# Surrogate-model predictions for materials that may not exist (not first-principles results)

ML-r2SCAN with HSE06 band edges gives a film of niobium-germanium on aluminum phosphide (001) (remark: this method failed a lab check) an electron barrier of 0.58 eV.
ML-r2SCAN+rVV10 with HSE06 band edges predicts that the cobalt disilicide (110)/1L tungsten diselenide contact (remark: this method failed a lab check) has an electron barrier of 0.86 eV.
ML-r2SCAN+rVV10 predicts that a-Hf–P–Se (13 at.% Hf, 14 at.% P and 73 at.% Se) (remark: a learned potential made the glass) has a density of 4.88 g/cm³.
ML-r2SCAN+U predicts that the (40$\bar{3}$) monoclinic Co$_{2}$O$_{6}$Sr$_{3}$ surface in C2/m (from the bulk band edges) has an ionization potential of 4.32 eV.